formula & space group & case & method & result \\
\hline
Sr2Ag2SnSe4S & C2 & - & ML-r2SCAN+rVV10 & estimated smallest direct gap 0.8 eV \\
Nb2PtMg & Pmmm & - & ML-r²SCAN & DOS at the Fermi level (SOC included) 0.7 per eV per atom \\
Dy2Y3Zr2Ag3S13 & Pm & - & ML-r2SCAN with spin–orbit coupling & linear spin-splitting coefficient for holes 0.070 eV Å \\
C8H6N4OS & P-1 & - & ML-r2SCAN+rVV10 & electron effective mass m_n* (density of states) 6 m_0 \\
SbS2Cl & Cc & at a temperature of 300 K & ML-r²SCAN & Γ_4ph as a percentage of Γ_total for heat-carrying phonons 11 \\
Ir3AuZn4 & Pmmm & - & ML-r²SCAN & imaginary dielectric function ε_2 (interband only) at 1 eV 24 \\
tetragonal K2HgO2(110)/tetragonal AgAuF4(100) interface & - & - & ML-r2SCAN+rVV10 & interface dipole potential step ΔV -2.1 eV \\
La15V5Ga4Cu3 & Cm & - & ML-r²SCAN & bulk resistivity × electron mean free path 49 ×10⁻¹⁶ Ω m² \\
SrMg3O4 & Cmmm & - & ML-r²SCAN & electron polaron effective mass 0.5 m_0 \\
Cs2EuMgP2 & P-4m2 & - & ML-r2SCAN+rVV10 & spacing between the uppermost valence band and the next one of like spin 0.00 eV \\
TmRhSi & P-62m & - & ML-r²SCAN & volume-specific absorption cross-section σ_abs/V of a small sphere in H₂O (400–700 nm) 16 μm²/μm³ \\
CaPd3Bi & P-42m & - & ML-r²SCAN & speed of longitudinal sound waves 3.5 km/s \\
Y3Ag3Sb4 & I-43d & - & ML-r²SCAN & vibrational energy at 0 K 21 meV atom⁻¹ \\
Y2Ga2Si3 & Cmcm & - & ML-r²SCAN & imaginary dielectric function ε_2 (interband only) at 2 eV 25 \\
MnGa16IrAu3 & Cm & - & ML-r²SCAN & speed of longitudinal sound waves 3.8 km/s \\
CsBa2Y2F11 & I4/mmm & (101) facet, from the bulk band edges & ML-r2SCAN+U & electron affinity (EA) 0.7 eV \\